These calculated values have been blurred a little, so none is exact

* rutile SnO2, Ta-on-Sn substitution in the first coordination shell of substitutional Zn on the Sn site: approximate HSE06 charge-conserving binding energy for Ta_Sn(+1) + Zn_Sn(-1) → Ta_Sn–Zn_Sn(0) 1.13 eV